These calculated values have been blurred a little, so none is exact

formula; case; theory; -2/-4 level below the conduction band minimum [eV]
monoclinic ZrO2; substitutional Mg on the Zr site adjacent to Ge substituting for Zr; approximate HSE06; 1.31